Machine-learning estimates, not calculations

Ti(0001) deposited on NiGe(210) was studied in ML-r2SCAN+rVV10 (remark: this method has passed no lab check, and failed one on pairs that react), where its work of separation W_sep equals 3.77 J/m².
a fcc Cu(111)/trigonal SrMg₂Sb₂(101̄1) stack was studied in ML-r2SCAN+rVV10 (remark: this method failed a lab check: work of separation), where its work of separation W_sep equals 1.36 J/m².
Within ML-r2SCAN+rVV10, P-3m1 BaMg2P2(0001) on C2/c ZrMo2O8(20-1) is found to have a work of separation W_sep of 1.16 J/m².
a D0a Cu₃Al(021)/cubic SiGe(110) stack was studied in ML-r2SCAN+rVV10 (remark: this method failed a lab check: work of separation), where its work of separation W_sep equals 2.2 J/m².
Within ML-r2SCAN+rVV10, a rhombohedral LaCuO₂(011̄2)/cubic ZnTe(100) stack is found to have a work of separation W_sep of 0.8 J/m².
C2/m TaAs2(10-1) on P63/mmc InGaO3(0001) was studied in ML-r2SCAN+rVV10 (remark: this method failed a lab check: work of separation), where its work of separation W_sep equals 1.25 J/m².
Within ML-r2SCAN+rVV10, Al₃Sc(111) deposited on Ti-terminated Ti₂AlN(0001) (remark: this method has passed no lab check, and failed one on pairs that react) is found to have a work of separation W_sep of 3.82 J/m².
Within ML-r2SCAN+rVV10, Ir(111) deposited on MgO(110) (remark: this method failed a lab check: a work of adhesion's change between two substrates) is found to have a work of separation W_sep of 2.16 J/m².
a cubic ZrB₁₂(111)/rhombohedral LaAlO₃(0001) stack was studied in ML-r2SCAN+rVV10 (remark: this method failed a lab check: work of separation), where its work of separation W_sep equals 1.15 J/m².
Within ML-r2SCAN+rVV10, a tetragonal AlInP₂(001) [zincblende (100)]/cubic SrTiO₃(110) stack is found to have a work of separation W_sep of 0.78 J/m².
a hexagonal NbN(101̄0)/L12 ThRh₃(111) stack was studied in ML-r2SCAN+rVV10, where its work of separation W_sep equals 2.89 J/m².
Ba(110) deposited on WO₂(100) was studied in ML-r2SCAN+rVV10 (remark: this method has passed no lab check, and failed one on pairs that react), where its work of separation W_sep equals 1.63 J/m².
a CsCl-type HoRh(100)/orthorhombic CaH₂(100) stack was studied in ML-r2SCAN+rVV10 (remark: this method failed a lab check: work of separation), where its work of separation W_sep equals 2.2 J/m².
Within ML-r2SCAN+rVV10, an orthorhombic V₃B₄(001)/cubic PrN(100) stack (remark: this method failed a lab check: work of separation) is found to have a work of separation W_sep of 2.36 J/m².
a CaCu5-type YCo₅(0001)/palmierite-type Ba₃V₂O₈(0001) stack was studied in ML-r2SCAN+rVV10 (remark: this method failed a lab check: work of separation), where its work of separation W_sep equals 0.68 J/m².
a cubic LaPd₃(100)/orthorhombic AuSn₄(010) stack was studied in ML-r2SCAN+rVV10, where its work of separation W_sep equals 2.69 J/m².
Within ML-r2SCAN+rVV10, a hexagonal Re(0001)/B2 YbIn(111) stack is found to have a work of separation W_sep of 2.88 J/m².
Within ML-r2SCAN+rVV10, a cubic V₃Sb(110)/bct In(110) stack is found to have a work of separation W_sep of 3.18 J/m².
a cubic LaCd(100)/cubic CaS(100) stack was studied in ML-r2SCAN+rVV10 (remark: this method failed a lab check: work of separation), where its work of separation W_sep equals 1.23 J/m².
Within ML-r2SCAN+rVV10, a hexagonal VB₂(101̄2)/cubic BaSnO₃(110) stack (remark: this method failed a lab check: work of separation) is found to have a work of separation W_sep of 3.02 J/m².
Within ML-r2SCAN+rVV10, Ibam V6Si5(011) on P6/mmm NdGa2(0001) is found to have a work of separation W_sep of 3.01 J/m².
Fd-3m LiGa(100) on F-43m InAs(100) was studied in ML-r2SCAN+rVV10 (remark: this method failed a lab check: work of separation), where its work of separation W_sep equals 1.63 J/m².
a tetragonal CrO₂(101)/trigonal Ti₃O(0001) stack was studied in ML-r2SCAN+rVV10, where its work of separation W_sep equals 5.52 J/m².
a hexagonal Nb₂GaC(0001)/anticotunnite Cs₂S(100) stack was studied in ML-r2SCAN+rVV10 (remark: this method failed a lab check: work of separation), where its work of separation W_sep equals 0.66 J/m².
a rhombohedral Bi(0001)/cubic ZrMo₂(111) stack was studied in ML-r2SCAN+rVV10, where its work of separation W_sep equals 2.35 J/m².
Within ML-r2SCAN+rVV10, P63/mmc AlTi4N3(0001) on Pm-3m LaZn(110) is found to have a work of separation W_sep of 2.86 J/m².
a tetragonal BaTiO₃(100)/rhombohedral CaUO₄(011̄2) stack was studied in ML-r2SCAN+rVV10, where its work of separation W_sep equals 1.01 J/m².
Within ML-r2SCAN+rVV10, an orthorhombic CsS(010)/rhombohedral NaNO₃(0001) stack is found to have a work of separation W_sep of 0.51 J/m².
a cubic TmMg(100)/tetragonal W₂B(101) stack was studied in ML-r2SCAN+rVV10, where its work of separation W_sep equals 3.82 J/m².
a tetragonal Hf₂Si(211)/monoclinic ZrS₃(001) stack was studied in ML-r2SCAN+rVV10 (remark: this method failed a lab check: work of separation), where its work of separation W_sep equals 2.31 J/m².
Within ML-r2SCAN+rVV10, a hexagonal LaCu₂(0001)/cubic GaSb(111)A stack (remark: this method failed a lab check: work of separation) is found to have a work of separation W_sep of 2.17 J/m².
a hexagonal Pt₂Si₃(101̄0)/FeB-type TiB(101) stack was studied in ML-r2SCAN+rVV10, where its work of separation W_sep equals 4.17 J/m².